Within ML-DFT-HSE06, the point defect O$_\text{P}$ in Ca$_{5}$Al$_{2}$P$_{6}$ [Pbam] (remark: further charges may be stable) is found to have a transition level above valence band (+1/0) of 0.7 eV.
The point defect Mg$_\text{Ag}$ in AgMg$_{2}$AlTe$_{4}$ [I$\bar{4}$2m] was studied in ML-DFT-HSE06 (remark: further charges may be stable), where its transition level above valence band (+1/0) equals 2.6 eV.